Surrogate-model predictions

| Compound | Case | Method | Remark | Transition level ε(+/0) measured from the VBM [eV] |
|---|---|---|---|---|
| zinc telluride | Si–Mn defect pair (Si_Zn–Mnᵢ) | ML-HSE06 | shallow levels aren't counted | 1.62 |